# Neural-network predictions for possibly hypothetical materials (not calculations)

- hexagonal Al2Pt3Y (P6/mmm), (20-21) face: ML-DFT-r2SCAN surface energy 1.6 J/m2
- TaSi2 in contact with GaN(000-1): ML-r2SCAN with HSE06 band edges (remark: this method failed a lab check) electron barrier 0.1 eV
- TiSi3/HfO2 gate stack, with 7 O/nm² at the interface: ML-DFT-r2SCAN (remark: a learned potential made the glass; this method failed a lab check) effective work function 3.9 eV
- Pt(001) on CoSi(001) (FeSi structure): ML-r2SCAN+rVV10 (remark: this method failed a lab check) work of separation 4.4 J/m²
- monoclinic SnCd3Cr2CaSe9 (P2_1), (1 0 -1) face: ML-DFT-r2SCAN surface energy 0.4 J/m2
- tetragonal BiIn3Mg3 (P4/mmm): ML-r2SCAN+rVV10 shear modulus 10 GPa
- tetragonal Co2SrAs2 (I4/mmm): ML-DFT-PBEsol bulk modulus 84 GPa
- Hf2MgMnO6 (R3), at 300 K: ML-r2SCAN+U isotopically pure lattice thermal conductivity 7 W/(m K)
- tetragonal RhFe2 (I4/mmm), V_Rh^{0}, Rh-rich growth conditions: ML-DFT-r2SCAN formation energy 2.1 eV
- Mg3MnTe4 (P-3m1): ML-DFT-r2SCAN formation energy -0.9 eV/atom
- triclinic Cu8K3 (P-1), (0 1 2) face: ML-DFT-r2SCAN work function 2.6 eV
- tetragonal Ca4Sb2O (I4/mmm), Zn_i, optimal growth conditions for forming the defect: ML-r2SCAN+rVV10 with HSE06 band edges (remark: further charges may be stable) formation energy with Fermi level in mid gap 1.7 eV
- orthorhombic GaLa3O6 (Cmc2_1): ML-DFT-HSE06 estimated band gap 5.5 eV
- YGe on InGaAs2(001): ML-DFT-r2SCAN interface energy -0.5 J/m²
- TaSe2/monolayer Bi2Se3: ML-r2SCAN+rVV10 with HSE06 band edges (remark: this method failed a lab check) electron barrier 0.1 eV
- K2MgZnF6 (P1): ML-DFT-r2SCAN hole mass 4 m_e